Machine-learning estimates for materials that may not exist (not calculations):

SrTiO3–Y0.5Bi0.5Al0.25Sc0.75O3 heterointerface, strained to SrHf0.5Sn0.5O3 (001) | an ML model of a dielectric-dependent hybrid + spin-orbit coupling (remark: this method failed a lab check) | conduction band discontinuity ΔEc (positive if higher in Y0.5Bi0.5Al0.25Sc0.75O3) 1.22 eV
Mo4GeB (P4/nbm), (101) surface | ML-r²SCAN | work function Φ 4.25 eV
Sc10In2Bi2HC5F (P2/m) | ML-r²SCAN | shear modulus 57 GPa
Na0.59Ta0.41O1.32 glass | ML-r²SCAN (remark: a learned potential made the glass) | static relative permittivity εr 11.8